Q: What does ML-r²SCAN give for DyAl2Fe2Ni2Ir2 in P-1?
A: The resistivity times mean free path is 19 ×10⁻¹⁶ Ω m².

Q: What does ML-r²SCAN give for Ba4SrIn5Ge in P1?
A: The resistivity times mean free path is 64 ×10⁻¹⁶ Ω m².